Machine-learning estimates, not calculations

4H-SiC, aluminum-aluminum pair (AlSi–AlC) | ML-HSE (remark: shallow levels aren't counted) | double donor level (2+/+) above E$_v$ 0.12 eV
ordered Hf$_{0.5}$Zr$_{0.5}$O$_2$ (Pc), lanthanum-arsenic pair (LaHf–AsO), an ordered alloy | ML-estimated HSE | binding energy E$_b$ for neutral defects (positive means attraction) 2.42 eV
antiferrodistortive SrTiO$_3$, zinc-iron pair (ZnSr–FeTi) | ML-estimated HSE | binding energy E$_b$ for Fe$_{Ti}^{+}$ + Zn$_{Sr}^{+}$ + h⁺ -> (Fe$_{Ti}$-Zn$_{Sr}$)$^{3+}$ (positive means attraction) 0.28 eV
diamond cubic Si, copper-chlorine pair (Cu$_{i}$–Cl$_{i}$) | ML-HSE | binding energy E$_b$ for Cl$_{i}^{0}$ + Cu$_{i}^{0}$ -> (Cl$_{i}$-Cu$_{i}$)$^{0}$ (positive means attraction) 0.88 eV